# Approximate values from a learned model

ML-r2SCAN predicts that trigonal Mg4Si3P8 (P-3) (temperature: 300 K) has a lattice thermal conductivity without isotope scattering of 4.3 W/(m K).
ML-r2SCAN predicts that rhombohedral Sc3In2Ag5O10 (R-3m) (temperature: 300 K) has a lattice thermal conductivity without isotope scattering of 12.1 W/(m K).
ML-r2SCAN predicts that monoclinic AlInGa14P16 (Cm) has a r2SCAN-BTE orientationally averaged lattice thermal conductivity at room temperature in the isotopically pure limit of 52 W/(m K).
ML-r2SCAN predicts that trigonal SrNiTeO6 (P-31c) (temperature: 300 K) has a lattice thermal conductivity without isotope scattering of 10.3 W/(m K).
ML-r2SCAN predicts that hexagonal BeZn7W8N16 (P63mc) (temperature: 300 K) has a lattice thermal conductivity without isotope scattering of 17.8 W/(m K).
ML-r2SCAN gives tetragonal Na3BeH5 (I4/mcm) (temperature: 300) a r2SCAN-BTE orientationally averaged lattice thermal conductivity at room temperature in the isotopically pure limit of 2.29 W/(m K).
ML-r2SCAN predicts that orthorhombic Nd3YO7 (Cmcm) has a r2SCAN-BTE orientationally averaged lattice thermal conductivity at room temperature in the isotopically pure limit of 2.54 W/(m K).
ML-r2SCAN predicts that YMnAlS4 (Imma) (at 300 K) has a lattice thermal conductivity without isotope scattering of 3.8 W/(m K).
ML-r2SCAN predicts that hexagonal Ti3GaSbO10 (P63) has a r2SCAN-BTE orientationally averaged lattice thermal conductivity at room temperature in the isotopically pure limit of 5.3 W/(m K).
ML-r2SCAN predicts that tetragonal CuBe2GaS4 (I-4) (temperature: 300) has a r2SCAN-BTE orientationally averaged lattice thermal conductivity at room temperature in the isotopically pure limit of 18.2 W/(m K).
ML-r2SCAN gives cubic Cs3P6N11 (P4132) (temperature: 300 K) a lattice thermal conductivity without isotope scattering of 3.20 W/(m K).
ML-r2SCAN+rVV10 predicts that rhombohedral Al9O3N7 (R3m) has a r2SCAN-BTE orientationally averaged lattice thermal conductivity at room temperature in the isotopically pure limit of 79 W/(m K).
ML-r2SCAN+rVV10 gives triclinic Cs2TlInSi2 (P-1) (temperature: 300) a r2SCAN-BTE orientationally averaged lattice thermal conductivity at room temperature in the isotopically pure limit of 0.43 W/(m K).
ML-r2SCAN predicts that orthorhombic Cs2KTlAs2 (Ibam) has a r2SCAN-BTE orientationally averaged lattice thermal conductivity at room temperature in the isotopically pure limit of 0.56 W/(m K).
ML-r2SCAN+U gives rhombohedral GeWF6 (R-3) (temperature: 300 K) a lattice thermal conductivity without isotope scattering of 1.26 W/(m K).
ML-r2SCAN gives orthorhombic NaCuHfSe2S (Cmcm) (temperature: 300 K) a lattice thermal conductivity without isotope scattering of 1.69 W/(m K).
ML-r2SCAN predicts that MgAsO4·H2O (P21/c) (at 300 K) has a lattice thermal conductivity without isotope scattering of 4.2 W/(m K).
ML-r2SCAN+rVV10 gives MgAl2As2S (Imm2) (temperature: 300) a r2SCAN-BTE orientationally averaged lattice thermal conductivity at room temperature in the isotopically pure limit of 30.0 W/(m K).
ML-r2SCAN+rVV10 gives monoclinic CsNaLiAs (P21/m) (temperature: 300 K) a lattice thermal conductivity without isotope scattering of 1.10 W/(m K).
ML-r2SCAN predicts that cubic Mg3SnO (Pm-3m) has a r2SCAN-BTE orientationally averaged lattice thermal conductivity at room temperature in the isotopically pure limit of 5.2 W/(m K).
ML-r2SCAN predicts that monoclinic Cs18Sr6Bi2Te3O28 (P21/c) (temperature: 300 K) has a lattice thermal conductivity without isotope scattering of 0.73 W/(m K).
ML-r2SCAN gives NaMgAlF6 (Pnma) (at 300 K) a lattice thermal conductivity without isotope scattering of 3.4 W/(m K).
ML-r2SCAN predicts that orthorhombic BVO4 (Cmcm) (temperature: 300 K) has a lattice thermal conductivity without isotope scattering of 21.0 W/(m K).
ML-r2SCAN+rVV10 predicts that triclinic NaAlInPS6 (P-1) (temperature: 300 K) has a lattice thermal conductivity without isotope scattering of 0.84 W/(m K).